{"formula": "Al₈C₂Ca₃Dy₂O₁₄", "sg": "P2₁2₁2, no. 18", "xc": "ML-r2SCAN+rVV10", "remark": "without LO-TO splitting", "highest phonon wavenumber at q = 0 (without LO–TO splitting) [cm⁻¹]": 957}
{"formula": "CaThTaMnN6", "sg": "P21", "xc": "ML-r²SCAN", "isotopically pure average lattice thermal conductivity at room temperature (r2SCAN, BTE) [W/(m K)]": 4.1}
{"formula": "Sc2RuBi", "sg": "P4/mmm", "xc": "ML-r²SCAN", "shear modulus [GPa]": 32.8}
{"formula": "Ba₂CoLa₂O₁₂Te₂", "sg": "R-3, no. 148", "case": "(3-2-12) face, from the bulk band edges", "xc": "ML-HSE06", "ionisation energy [eV]": 5.69}
{"formula": "Ag₂Fe₂U", "sg": "I4/mmm, no. 139", "xc": "ML-GGA-PBEsol", "intrinsic resistivity at 300 K [μΩ-cm]": 30.7}
{"formula": "amorphous Zr70Ti24Fe6 oxide", "xc": "ML-r2SCAN+rVV10", "remark": "a learned potential made the glass", "elastic modulus (E) [GPa]": 134}
{"formula": "S₃TeTl₂", "sg": "Pnma, no. 62", "case": "neutral sulfur vacancy defect (VS), at the S-rich extreme", "xc": "ML-r²SCAN", "ΔE_f [eV]": 0.75}
{"formula": "As₈K₂Mg₇Sn₂", "sg": "P-4m2, no. 115", "xc": "ML-r2SCAN+rVV10", "m_h* [m_0]": 0.72}
{"formula": "AgBr₂F₄Pt", "sg": "C2/m, no. 12", "case": "(131) face", "xc": "ML-r²SCAN", "work function Φ [eV]": 6.64}
{"formula": "As₈BeGe₂Hg₃Si₃", "sg": "P-4m2, no. 115", "xc": "ML-HSEsol", "static ε_r": 15.1}
{"formula": "AgNi₃Si₂", "sg": "P6₃/mmc, no. 194", "xc": "ML-GGA-PBEsol", "intrinsic resistivity at 300 K [μΩ-cm]": 9.7}
{"formula": "AgBi₂CoSc₂", "sg": "P3m1, no. 156", "case": "(10-12) face", "xc": "an ML model of the study of adsorption in HSE06 (starting from r2SCAN's structures)", "O adsorption energy (HSE06) [eV]": -1.91}
{"formula": "K(110) on Ta2C(01−11) (anti-CdI2 structure)", "xc": "ML-r2SCAN+rVV10", "remark": "this method failed a lab check", "work of interfacial separation per unit area [J m-2]": 0.92}
{"formula": "CaGa4O7", "sg": "Pmn21", "xc": "ML-r²SCAN", "electron effective mass [m_0]": 0.39}
{"formula": "largely disordered CuHf on amorphous Al2O3 with 2 O/nm² between them", "xc": "ML-r²SCAN", "remark": "a learned potential made the glass", "work of separation with slabs frozen at the interface geometry [J m-2]": 3.54}
{"formula": "Cr₂F₃O₂", "sg": "P-42₁m, no. 113", "xc": "ML-HSE06", "predicted band gap [eV]": 0.42}
{"formula": "B₁₂Hf₁₃Ho₃Si₆", "sg": "P6/mmm, no. 191", "xc": "ML-r²SCAN", "ħω_p [eV]": 2.95}
{"formula": "Ga₂O₅Si", "sg": "R3m, no. 160", "xc": "ML-r²SCAN", "ε_∞ (r2SCAN)": 3.10}
{"formula": "Al₂B₃₂Be₂Ca", "sg": "Pmmn, no. 59", "xc": "ML-r²SCAN", "shear modulus [GPa]": 188}
{"formula": "monolayer PdS2 on CuZn(110)", "xc": "ML-r2SCAN+rVV10 with HSE06 band edges", "remark": "this method failed a lab check", "n-type Schottky barrier height [eV]": 0.60}
{"formula": "LuMo deposited on a-SiO₂", "xc": "ML-r²SCAN", "remark": "a learned potential made the glass; this method failed a lab check", "EWF [eV]": 3.32}
{"formula": "Pm-3m YMg(110) on P63/mmc WS2(0001)", "xc": "ML-r2SCAN+rVV10", "remark": "this method failed a lab check", "interface separation energy [J m-2]": 1.06}
{"formula": "Ba₃Cr₈MgO₂₀Pb₄", "sg": "P2₁, no. 4", "xc": "ML-r2SCAN+U+rVV10", "predicted band gap [eV]": 1.78}
{"formula": "a-La₃₄.₃Mg₄Hf₂O₅₉.₆", "xc": "ML-r²SCAN", "remark": "a learned potential made the glass", "zero-frequency dielectric constant": 26.0}
{"formula": "BNbO4", "sg": "I41md", "case": "(100) surface, from the bulk band edges", "xc": "ML-HSE06", "ionisation energy [eV]": 8.48}
{"formula": "a-La₂₁.₈Hf₁₂.₉Ti₂.₂O₆₃", "xc": "ML-r2SCAN+rVV10", "remark": "a learned potential made the glass", "elastic modulus (E) [GPa]": 97}
{"formula": "SrZn4Ga2", "sg": "Cmmm", "case": "(131) surface", "xc": "ML-RPBE", "E_ads(H) from RPBE [eV]": 0.09}
{"formula": "CaAuZn", "sg": "P-6m2", "xc": "ML-r²SCAN", "ħω_p [eV]": 6.21}
{"formula": "MgNiS₈Sb₄", "sg": "F-43m, no. 216", "xc": "ML-r²SCAN", "m_h* [m_0]": 1.46}
{"formula": "Pt2Sn3", "sg": "P63/mmc", "xc": "ML-r²SCAN", "remark": "without LO-TO splitting", "highest phonon wavenumber at q = 0 (without LO–TO splitting) [cm⁻¹]": 173}
{"formula": "SrHg (100)/MgAl₂O₄ (100) junction", "xc": "ML-r2SCAN+rVV10", "remark": "this method failed a lab check", "interface separation energy [J m-2]": 1.95}
{"formula": "Sc deposited on a-Al₂O₃", "xc": "ML-r²SCAN", "remark": "a learned potential made the glass", "work of separation with slabs frozen at the interface geometry [J m-2]": 4.60}